{"formula": "TiMg3O4", "sg": "Cmmm", "case": "neutral O monovacancy (V_O), at the O-rich extreme", "xc": "ML-r²SCAN", "ΔEf [eV]": 6.57}